## Al0.0625Ga0.9375As/Al0.25Ga0.75As on GaAs(110)
ML-HSE06 + SOC results
remark: this method failed a lab check
barrier height for holes going from Al0.0625Ga0.9375As to Al0.25Ga0.75As: 0.11 eV